Estimates, from a fitted model

Columns: ML-estimated lattice contribution to the thermal conductivity [W m⁻¹ K⁻¹]; ML-estimated Debye θ [kelvin]; ML-estimated formation enthalpy [eV/at.]; ML-estimated thermal conductivity [W/(cm K)]
Cu2InY2 3.20 257 -0.42 0.16
BiCuLiSe 1.30 183 -0.52 0.017
As7Cu3Sn 3.02 273 -0.07 0.025
Cu2Sr2Zn 1.93 216 -0.14 0.30
Al3Os 5.5 436 -0.48 0.10
AlP0.5As0.5 36.2 443 -0.71 0.30
EuNiSb 3.76 225 -0.84 0.09
InCu0.51Ag0.49Te2 (I-42d) 2.02 175 -0.31 0.019
As2MgSn 8.7 265 -0.37 0.056
PbBi1.83Sb0.17Te4 0.79 157 -0.23 0.010
ZrCo0.9Rh0.1P 11.3 504 -1.19 0.066
CuGeSr 3.39 264 -0.44 0.21
BiPdZr 2.42 189 -0.61 0.050
Cu2S2Sr 2.11 298 -1.14 0.016
CoFeSb6 3.76 282 -0.12 0.034
Cu1.0545Ag0.0555Mn0.9As0.99 1.98 259 -0.18 0.033